amorphous aluminum zirconium oxide (Zr/(Al+Zr) = 0.17) by ML-r2SCAN+rVV10 (remark: a learned potential made the glass) → mass density 3.67 g/cc
Ir1 Pd1 Sb2 (Cmcm), Vac$_{Pd}^{0}$ defect, Pd-rich conditions by ML-r²SCAN → defect formation energy 0.83 eV
SrSnO3/Ba0.5Sr0.5Hf0.25Ti0.75O3 on LaScO3(001) by an ML model of a dielectric-dependent hybrid + spin-orbit coupling (remark: this method failed a lab check) → band offset CBM(Ba$_{0.5}$Sr$_{0.5}$Hf$_{0.25}$Ti$_{0.75}$O$_{3}$) − CBM(SrSnO$_{3}$) -0.03 eV
(10$\bar{1}$) Os2 Rb3 S14 Sb8 surface (Pm) by an ML model of the study of adsorption in HSE06+D4 (starting from r2SCAN's structures) → ΔE$_{ads}$ of F (HSE06-D4) -0.24 eV
Al1 In3 La2 Sn4 (P$\bar{4}$m2) by ML-r²SCAN → predicted electronic band gap 0.00 eV
Be(0001) on V-ended VB2(0001) (aluminium diboride structure) by ML-r2SCAN+rVV10 (remark: this method failed a lab check) → work of interfacial separation per unit area 4.81 J m-2
In$_{0.0625}$Al$_{0.75}$Ga$_{0.1875}$Sb/Al$_{0.125}$Ga$_{0.875}$Sb heterojunction, (001) orientation, at the in-plane lattice constant of InP by ML-HSE06 + spin-orbit coupling (remark: this method failed a lab check) → band offset CBM(Al$_{0.125}$Ga$_{0.875}$Sb) − CBM(In$_{0.0625}$Al$_{0.75}$Ga$_{0.1875}$Sb) 0.05 eV
aluminum tantalate (AlTaO$_{4}$) (C2/m), Ta$_{i}$ defect by ML-HSE (remark: further charges may be stable) → (0/−) thermodynamic transition level above the valence band edge 5.05 eV
β-Al$_{1.25}$Ga$_{0.75}$O$_{3}$/β-Al$_{0.5}$Ga$_{1.5}$O$_{3}$ heterojunction, (010) orientation, at the in-plane lattice constant of β-Al$_{0.75}$Ga$_{1.25}$O$_{3}$ by an ML model of a dielectric-dependent hybrid + spin-orbit coupling (remark: this method failed a lab check) → band offset VBM(β-Al$_{1.25}$Ga$_{0.75}$O$_{3}$) − VBM(β-Al$_{0.5}$Ga$_{1.5}$O$_{3}$) -0.14 eV
Pu1 Rb1 Se4 (P4/nbm), temperature: 300 by ML-r²SCAN → average lattice thermal conductivity κ$_{L}$ at 300 K without isotope scattering (Boltzmann transport equation, r2SCAN) 1.22 W m-1 K-1
LiMg2GaS4 (I-42m), at 300 K by ML-r²SCAN → lattice thermal conductivity without isotope scattering 14.4 W m-1 K-1
a-Ge–Te–Se (22 at.% Ge, 6 at.% Te and 72 at.% Se) by ML-r2SCAN+rVV10 (remark: a learned potential made the glass) → mass density 4.26 g/cc
O12 W1 Y6 (R$\bar{3}$) by ML-r2SCAN+rVV10 → rigidity modulus 77 GPa
Ca1 Eu3 In4 N4 (Pm) by ML-r²SCAN → K$_{0}$ 68 GPa
BAsO4 (P3121), Al on As's site by ML-HSE (remark: further charges may be stable) → (0/−) thermodynamic transition level above the valence band edge 1.76 eV
Cu3 Mn1 (Im$\bar{3}$) by ML-r2SCAN+rVV10 → ΔH$_{f}$ 0.01 eV per atom